# Neural-network predictions for possibly hypothetical materials

With ML-r2SCAN+rVV10, we obtain for Tl₂SnBr₈ (C2/m, monoclinic) a me* of 0.54 m_e.

Calculations on the N(O) defect in InGaO₃ (P6₃/mmc, hexagonal) with ML-HSE06 hybrid DFT (remark: further charges may be stable) yield a (+/0) defect level above the top of the valence band of 1.10 eV.

Calculations on HgTaO₃ (P4̄c2, tetragonal) with ML-r2SCAN meta-GGA yield an ion-clamped dielectric constant of 5.63.

With ML-r2SCAN+rVV10, we obtain for amorphous B45Ca30Si19Ti6 oxide (remark: a learned potential made the glass) a formation energy per atom of -2.95 eV/atom.

With ML-r2SCAN meta-GGA, we obtain for ordered Zr₀.₅Ti₀.₅Si (Pmc2₁, orthorhombic) an elastic shear modulus of 101 GPa.

Calculations on Al₂HgO₄ (Cmm2, orthorhombic) with ML-r2SCAN meta-GGA yield a bulk modulus of 125 GPa.

Calculations on Ama2 Sr2SnS4(010) on Fm-3m MgSe(100) with ML-r2SCAN+rVV10 with HSE06 band edges yield a hole barrier from Sr₂SnS₄ into MgSe of -0.82 eV.

Calculations on the Te(Sb) defect in GeSb₂ (P2₁/c, monoclinic) with ML-DD-RSH-CAM (remark: further charges may be stable) yield a (+/0) defect level above the top of the valence band of 0.55 eV.

Calculations on the Rh(110)–WS₂ monolayer interface with ML-r2SCAN+rVV10 yield an ideal work of separation (unrelaxed) of 1.67 J/m2.

Calculations on amorphous Y51Si33Zr16 oxynitride with 49% N with ML-r2SCAN+rVV10 (remark: a learned potential made the glass) yield a tensile modulus of 125 GPa.

With ML-r2SCAN meta-GGA, we obtain for a-SiO₂/a-HfO₂ (P oxide layer, 3.6×10¹⁴ cations cm⁻²) (remark: a learned potential made the glass; this method failed a lab check; the HfO2 is largely crystalline) a threshold voltage shift of -0.478 V.

Calculations on Ti₅Si₃(101̄0) with a Zn(0001) overlayer with ML-r2SCAN+rVV10 (remark: this method failed a lab check) yield a work of separation of 2.32 J/m2.